Machine-learning estimates, not calculations

According to ML-r2SCAN+rVV10, a film of Nb3Si(100) on Fe2B(101) has a work of separation of 4.24 J/m².
At the ML-r2SCAN+rVV10 level, Im-3m Fe(100) on Pbcn V2C(110) shows a work of separation of 4.94 J/m².
At the ML-r2SCAN+rVV10 level, a film of Sc5Ge3(10-10) on Hf5Ge3(10-11) shows a work of separation of 3 J/m².
According to ML-r2SCAN+rVV10, a film of Mo5Si3(110) on SrBi2O4(100) (remark: this method failed a lab check: work of separation) has a work of separation of 1.15 J/m².
At the ML-r2SCAN+rVV10 level, a film of HfB2(0001) on WS2(0001) (remark: this method failed a lab check: work of separation) shows a work of separation of 2.39 J/m².
At the ML-r2SCAN+rVV10 level, a film of SrTl(110) on Al2TiO5(010) (remark: this method failed a lab check: work of separation) shows a work of separation of 1.13 J/m².
According to ML-r2SCAN+rVV10, a film of Pt6Si5(001) on Pt3Te4(0001) has a work of separation of 1.38 J/m².
At the ML-r2SCAN+rVV10 level, a film of MoP(10-10) on monoclinic HfZrO4(001) [ferroelectric hafnia (100)] (remark: this method failed a lab check: work of separation) shows a work of separation of 0.91 J/m².
According to ML-r2SCAN+rVV10, a film of Na(111) on ScPt(111) has a work of separation of 1.48 J/m².
According to ML-r2SCAN+rVV10, Pm-3m ThRh3(100) on Pnma YCuS2(100) (remark: this method failed a lab check: work of separation) has a work of separation of 2.63 J/m².
At the ML-r2SCAN+rVV10 level, a film of CsGeI3(11-20) on Rb2P3(111) shows a work of separation of 0.36 J/m².
According to ML-r2SCAN+rVV10, Rh(001)/Ni2Si(101) (Co2Si type) (remark: this method has passed no lab check, and failed one on pairs that react) has a work of separation of 4.63 J/m².
According to ML-r2SCAN+rVV10, P4/nmm HfSiS(001) on P4/mmm TiAl(110) has a work of separation of 1.5 J/m².
According to ML-r2SCAN+rVV10, CuZn(110) on Al2SiO5(101) (andalusite structure) (remark: this method failed a lab check: a work of adhesion's change between two substrates) has a work of separation of 0.75 J/m².
According to ML-r2SCAN+rVV10, a film of InPO4(011) on 4H SiC(11-20) has a work of separation of 1.43 J/m².
According to ML-r2SCAN+rVV10, a film of Pt(100) on RbTmO2(10-11) (remark: this method failed a lab check: work of separation) has a work of separation of 0.77 J/m².
At the ML-r2SCAN+rVV10 level, a film of IrO2(110) on LaNbO4(110) (remark: this method failed a lab check: work of separation) shows a work of separation of 1.53 J/m².
According to ML-r2SCAN+rVV10, a film of Ag2SiS3(10-1) on Pb3O4(110) has a work of separation of 0.4 J/m².
At the ML-r2SCAN+rVV10 level, I4/mcm Nb5Si3(100) on P6/mmm YB2(10-11) shows a work of separation of 3.13 J/m².
According to ML-r2SCAN+rVV10, P63/mmc NbSe2(0001) on Pm-3m VIr3(111) has a work of separation of 1.82 J/m².
At the ML-r2SCAN+rVV10 level, a film of Mo3Ge(110) on V3Sn(110) shows a work of separation of 6.83 J/m².
At the ML-r2SCAN+rVV10 level, Pnnm CuSe2(001) on I-42d CuAlS2(101) (remark: this method failed a lab check: work of separation) shows a work of separation of 0.63 J/m².
At the ML-r2SCAN+rVV10 level, a film of NaI(100) on cubic ZrO2(111) shows a work of separation of 0.27 J/m².
At the ML-r2SCAN+rVV10 level, a film of Si(110) on ZnO(11-20) shows a work of separation of 2.28 J/m².
According to ML-r2SCAN+rVV10, a film of Ag(100) on Ba2PdF6(100) (remark: this method failed a lab check: work of separation) has a work of separation of 0.58 J/m².
According to ML-r2SCAN+rVV10, a film of BaCu2O2(100) on ZrSe2(0001) has a work of separation of 0.7 J/m².
According to ML-r2SCAN+rVV10, a film of SrMg(110) on La2Hf2O7(110) (remark: this method failed a lab check: work of separation) has a work of separation of 0.75 J/m².
At the ML-r2SCAN+rVV10 level, a film of Ta2Si(211) on NaI(100) (remark: this method failed a lab check: work of separation) shows a work of separation of 0.58 J/m².
According to ML-r2SCAN+rVV10, a film of Y2C(10-14) on CoGe2(110) has a work of separation of 2.64 J/m².
According to ML-r2SCAN+rVV10, Pm-3m NiAl(110) on P6/mmm ThIr5(11-21) has a work of separation of 4.04 J/m².
According to ML-r2SCAN+rVV10, Fm-3m Cu(111) on P42/mmc PtS(001) (remark: this method failed a lab check: work of separation) has a work of separation of 1.59 J/m².
According to ML-r2SCAN+rVV10, Au(001)/WSi2(001) (molybdenum disilicide type) (remark: this method has passed no lab check, and failed one on pairs that react) has a work of separation of 2.88 J/m².